These calculated values have been blurred a little, so none is exact.

For a system consisting of Nb(110) in contact with ThO<sub>2</sub>(111) (fluorite structure), the approximate r2SCAN+rVV10 with HSE06 band edges φ<sub>Bn</sub> is about 1.23 eV.
The approximate r2SCAN with HSE06 band edges number for the φ<sub>Bn</sub> of a NbIr<sub>3</sub>/SiGe(110) Schottky contact (remark: this method failed its lab check) is about 0.83 eV.
System: AgMg(110) in contact with MgO(110) (rock salt structure); functional: approximate r2SCAN+rVV10 with HSE06 band edges; φ<sub>Bn</sub>: 2.88 eV.
Within the approximate r2SCAN+rVV10 with HSE06 band edges approximation, the φ<sub>Bn</sub> for Pt<sub>2</sub>Te<sub>3</sub>(0001) on a CaSnF<sub>6</sub>(01-12) substrate (remark: this method failed a lab check: a barrier's change between two metals on one substrate) takes the value about 1.8 eV.
In the case of Cu2Sb on β-Ga2O3(100) (remark: this method failed its lab check), the φ<sub>Bn</sub> from approximate r2SCAN with HSE06 band edges is about 1.11 eV.
For a BaSi<sub>6</sub>/Si(100) Schottky contact (remark: this method failed its lab check), we find the approximate r2SCAN with HSE06 band edges φ<sub>Bn</sub> to be 0.4 eV.
With exchange and correlation described by approximate r2SCAN+rVV10 with HSE06 band edges, the φ<sub>Bn</sub> for NbIr(101) on a Bi<sub>2</sub>O<sub>2</sub>Te(112) substrate (remark: this method failed a lab check: a barrier's change between two metals on one substrate) is about -0.44 eV.
